Learned estimates of DFT results (not simulated directly).

Within ML-r2SCAN+rVV10, amorphous Sn34Zr23Mg23In20 oxide (remark: a learned potential made the glass) is found to have a formation energy of -2.46 eV atom⁻¹.
Within ML-r2SCAN+rVV10, amorphous (HfO2)0.667(La2O3)0.212(GeO2)0.121 (remark: a learned potential made the glass) is found to have a formation energy of -3.57 eV atom⁻¹.
amorphous Si0.62Zr0.13B0.13Al0.12O0.842N0.689 was studied in ML-r2SCAN+rVV10 (remark: a learned potential made the glass), where its formation energy equals -2.10 eV atom⁻¹.
amorphous W24In8Se68 was studied in ML-r2SCAN+rVV10 (remark: a learned potential made the glass), where its formation energy equals -0.49 eV atom⁻¹.
amorphous W77H23 at 2.897 g/cm³ was studied in ML-r2SCAN+rVV10 (remark: a learned potential made the glass), where its formation energy equals 0.56 eV atom⁻¹.
Within ML-r2SCAN+rVV10, amorphous Hf74Zr15Al11 oxide (remark: a learned potential made the glass) is found to have a formation energy of -3.67 eV atom⁻¹.
amorphous Ge31Te53Se16 (at.%) was studied in ML-r2SCAN+rVV10 (remark: a learned potential made the glass), where its formation energy equals 0.01 eV atom⁻¹.
Within ML-r2SCAN+rVV10, amorphous Sb21Se18S61 (at.%) (remark: a learned potential made the glass) is found to have a formation energy of -0.03 eV atom⁻¹.
Within ML-r2SCAN+rVV10, amorphous (SiO2)0.48(WO3)0.34(SnO2)0.18 (remark: a learned potential made the glass) is found to have a formation energy of -2.42 eV atom⁻¹.
Within ML-r2SCAN+rVV10, amorphous Ge15Si8As62S15 (at.%) (remark: a learned potential made the glass) is found to have a formation energy of -0.02 eV atom⁻¹.
Within ML-r2SCAN+rVV10, amorphous Sb32Te38S30 (remark: a learned potential made the glass) is found to have a formation energy of -0.07 eV atom⁻¹.
amorphous Si6Sb6Se14O74 (at.%) was studied in ML-r2SCAN+rVV10 (remark: a learned potential made the glass), where its formation energy equals -1.60 eV atom⁻¹.
Within ML-r2SCAN+rVV10, amorphous Zr44Fe34La22 oxide (remark: a learned potential made the glass) is found to have a formation energy of -3.28 eV atom⁻¹.
amorphous Si4Te76Se20 was studied in ML-r2SCAN+rVV10 (remark: a learned potential made the glass), where its formation energy equals 0.08 eV atom⁻¹.
Within ML-r2SCAN+rVV10, amorphous Se59B41 oxynitride with 18% N (remark: a learned potential made the glass) is found to have a formation energy of -1.43 eV atom⁻¹.
amorphous Co50Si13B37 (at.%) was studied in ML-r2SCAN meta-GGA (remark: a learned potential made the glass), where its formation energy equals -0.10 eV atom⁻¹.
Within ML-r2SCAN+rVV10, a-Al0.54Si0.24B0.22O1.62 (remark: a learned potential made the glass) is found to have a formation energy of -2.97 eV atom⁻¹.
amorphous Si0.57Al0.33Zr0.1O1.055N0.52 was studied in ML-r2SCAN+rVV10 (remark: a learned potential made the glass), where its formation energy equals -2.41 eV atom⁻¹.
amorphous Al51Cr49 oxynitride with 52% N was studied in ML-r2SCAN+rVV10 (remark: a learned potential made the glass), where its formation energy equals -1.79 eV atom⁻¹.
amorphous La33Co25Hf23Si19 oxide was studied in ML-r2SCAN+rVV10 (remark: a learned potential made the glass), where its formation energy equals -3.25 eV atom⁻¹.
Within ML-r2SCAN+rVV10, amorphous Al0.34Ba0.35Hf0.18Si0.13O0.901N0.386 (remark: a learned potential made the glass) is found to have a formation energy of -2.69 eV atom⁻¹.
amorphous Zr90Si10 oxynitride with 50% N was studied in ML-r2SCAN+rVV10 (remark: a learned potential made the glass), where its formation energy equals -2.56 eV atom⁻¹.
Within ML-r2SCAN+rVV10, amorphous In7Ge9Te84 (remark: a learned potential made the glass) is found to have a formation energy of 0.03 eV atom⁻¹.
amorphous (SiO2)0.76(GeO2)0.24 was studied in ML-r2SCAN+rVV10 (remark: a learned potential made the glass), where its formation energy equals -2.66 eV atom⁻¹.